Estimates, from a fitted model

Each compound, then its ML-estimated band gap [eV]
Cd4TeO3 = 1.11
nickel iron oxide (Ni0.93Fe0.07O) = 3.69
silver indium lead sulfide (Ag2In2PbS6) (#9) = 1.57
Y4Si3O12 = 7.05
In0.82Ni0.18TaO4 (P2/c) = 4.24
Cs3Hg6PbI2Br15 = 2.77
Al6Si2Ag6Se3O13 = 2.83
erbium mercury selenide (Er2HgSe4) (#227) = 1.26
LaB4W = 0.43
InHg4As3.4Br2.6 = 1.62
ZnCa5O6 = 5.56
Sn0.7Mn0.3O2 = 2.45
zinc magnesium tungsten oxide (Zn0.7Mg0.3WO4) = 3.89
RbBSe2 = 2.75
cadmium nickel tungsten oxide (Cd2NiWO6) = 2.83
C0.98Ge0.02 = 4.96